Rough figures, taken from calculations and perturbed at random.

Going by approximate r2SCAN, the metastable (+2/+1) charge transition level above the VBM for C on O's site next to interstitial Ga in β-Ga2O3 (C2/m) should be about 1.18 eV.
Note that the approximate HSE06 metastable (−1/−2) charge transition level above the VBM for the oxygen–oxygen complex (O_i–O_i) in HfZrO4 (hafnium zirconate) (Pc, an ordered alloy) is about 1.49 eV.
The approximate r2SCAN result for the metastable (+1/0) charge transition level above the VBM of an interstitial hydrogen atom in α-quartz silicon(IV) oxide (P3221) is 4.78 eV.
Note that the approximate HSE06 metastable (−1/−2) charge transition level above the VBM for the magnesium–boron complex (Mg_B–B_N) in hexagonal boron nitride is about 5.48 eV.
The value we adopt for the approximate PBE0 metastable (+1/0) charge transition level above the VBM of the oxygen–hafnium complex (O_i–Hf_Zr) in monoclinic zirconium(IV) oxide is about 1.30 eV.
This section concerns the carbon–carbon complex (C_O–C_O) in monoclinic hafnium(IV) oxide (P21/c) (remark: C_O–C_O(+4) has rearranged away from the named sites; a level of C_O–C_O may be missing), whose metastable (+5/+4) charge transition level above the VBM in approximate r2SCAN is about -0.15 eV.
For a system consisting of Ti on Hf's site next to interstitial O in HfO2 (Pca21), the approximate HSE06 metastable (−4/−5) charge transition level above the VBM is 6.30 eV.
Result for Ge on Zr's site next to Ge on Zr's site in monoclinic ZrO2 (P21/c), approximate HSE06 level, metastable (−3/−4) charge transition level above the VBM: about 3.2 eV.
For the metastable (−1/−2) charge transition level above the VBM for the vacancy–fluorine complex (V_Ti–F_O) in tetragonal strontium titanium trioxide (remark: sensitive to the host's soft mode; the perfect host can distort, which the reference lacks; F_O–v_Ti can rearrange into a lower defect), the approximate HSE06 value is 1.76 eV.
The approximate HSE06 functional places the metastable (+1/0) charge transition level above the VBM for Ge on Zr's site next to N on O's site in monoclinic ZrO2 (P21/c) at about 2.56 eV.
Property: metastable (+2/+1) charge transition level above the VBM; system: the sulfur–hafnium complex (S_O–Hf_Ga) in β-gallium sesquioxide; approximate HSE06 value: about 1.4 eV.
Approximate r2SCAN metastable (+2/+1) charge transition level above the VBM for Si on Al's site next to interstitial H in alpha-Al2O3 (R-3c): 4.4 eV.
Modelling the fluorine–indium complex (F_i–In_Hf) in baddeleyite-type hafnium(IV) oxide (remark: In_Hf–F_i(0) can rearrange into a lower defect; the host may rearrange around In_Hf–F_i(0); In_Hf–F_i can rearrange into a lower defect) with approximate HSE06, one finds that the metastable acceptor ionization energy (0/−1) is 1.91 eV.
The approximate HSE06 metastable (+2/+1) charge transition level above the VBM for the tin–carbon complex (Sn_In–C_O) in bixbyite diindium trioxide is 2.5 eV.
Method: approximate HSE06; property: metastable (−1/−2) charge transition level above the VBM; structure: the titanium–silicon complex (Ti_Si–Si_N) in β-trisilicon tetranitride (P63/m); value: 4.1 eV.
[approximate r2SCAN] The metastable acceptor ionization energy (0/−1) for C on N's site next to P on Si's site in beta-Si3N4 (P63/m) is about 4.54 eV.
In the case of the nitrogen–carbon complex (N_O–C_O) in o-hafnium(IV) oxide (Pca21), the metastable (+4/+3) charge transition level above the VBM from approximate HSE06 is about 1.50 eV.
